{"formula": "monolayer GaTe on Fe(110)", "xc": "ML-r2SCAN+rVV10", "unrelaxed work of separation W_sep [J m-2]": 1.2}
{"formula": "monolayer GeS on In(101)", "xc": "ML-r2SCAN+rVV10", "unrelaxed work of separation W_sep [J m-2]": 0.5}
{"formula": "monolayer WSe2 on Fe(110)", "xc": "ML-r2SCAN+rVV10", "unrelaxed work of separation W_sep [J m-2]": 1.2}
{"formula": "1L-MoSSe (Se side down) supported on Ru(101̄1)", "xc": "ML-r2SCAN+rVV10", "unrelaxed work of separation W_sep [J m-2]": 1.5}
{"formula": "1L-GaS supported on graphite", "xc": "ML-r2SCAN+rVV10", "unrelaxed work of separation W_sep [J m-2]": 0.3}
{"formula": "1L-PtSe₂ supported on In(001)", "xc": "ML-r2SCAN+rVV10", "unrelaxed work of separation W_sep [J m-2]": 0.5}
{"formula": "1L-PtSe₂ supported on HfSiS", "xc": "ML-r2SCAN+rVV10", "unrelaxed work of separation W_sep [J m-2]": 0.3}
{"formula": "1L-WSSe (Se side down) supported on In(001)", "xc": "ML-r2SCAN+rVV10", "unrelaxed work of separation W_sep [J m-2]": 0.4}